{"compound": "SnAl4Li2S6", "space_group": "Pa-3", "method": "ML-r²SCAN+rVV10", "bulk modulus B0 [GPa]": 43.3}
{"compound": "Si0.8125Ge0.1875–Hg0.0625Mg0.9375S0.0625Se0.9375 heterointerface (substrate: Si0.75Ge0.25(001))", "method": "ML-HSE06 + spin-orbit coupling", "remark": "this method failed a lab check", "CBO (Hg0.0625Mg0.9375S0.0625Se0.9375 relative to Si0.8125Ge0.1875) [eV]": 0.25}